Estimates for ideal, clean interfaces

crystal & method & remark & result \\
\hline
rhombohedral Y$_2$C(0001)/orthorhombic Ru$_4$Si$_3$(001) interface & ML-estimated r2SCAN+rVV10 & - & work of separation per unit area 3.19 J m⁻² \\
Pmmn Cu3Ge(100) on Pnma NiSi(001) & ML-estimated r2SCAN+rVV10 & - & work of separation per unit area 2.52 J m⁻² \\
cubic Cu$_3$Au(111)/hexagonal TaSi$_2$(0001) interface & ML-estimated r2SCAN+rVV10 & - & work of separation per unit area 3.45 J m⁻² \\
I4/mmm Pt2Si(112) on Fm-3m Rb2PtCl6(110) & ML-estimated r2SCAN+rVV10 & this method failed a lab check: work of separation & work of separation per unit area 0.55 J m⁻² \\
orthorhombic PdP$_2$O$_6$(010)/tetragonal BaZrN$_2$(001) interface & ML-estimated r2SCAN+rVV10 & - & work of separation per unit area 1.18 J m⁻² \\
CsCl-type NdCd(100)/tetragonal Ti$_5$Se$_4$(110) interface & ML-estimated r2SCAN+rVV10 & - & work of separation per unit area 1.69 J m⁻² \\
Ag(111) on a RhSi(001) substrate & ML-estimated r2SCAN+rVV10 & this method has passed no lab check, and failed one on pairs that react & interface separation energy 2.12 J m⁻² \\
cubic YP(100)/antifluorite Ir$_2$P(100) interface & ML-estimated r2SCAN+rVV10 & - & work of separation per unit area 4.04 J m⁻² \\
trigonal Ta$_2$C(0001)/cubic TaIr$_3$(110) interface & ML-estimated r2SCAN+rVV10 & - & work of separation per unit area 6.63 J m⁻² \\
monoclinic MoO$_2$(010)/C15 ScNi$_2$(111) interface & ML-estimated r2SCAN+rVV10 & - & work of separation per unit area 3.24 J m⁻² \\
tetragonal Mo$_5$Si$_3$(101)/monoclinic Te$_2$O$_5$(001) interface & ML-estimated r2SCAN+rVV10 & this method failed a lab check: work of separation & work of separation per unit area 2.36 J m⁻² \\
α-Ga(111)/monoclinic NdS$_2$(100) interface & ML-estimated r2SCAN+rVV10 & this method failed a lab check: work of separation & work of separation per unit area 0.94 J m⁻² \\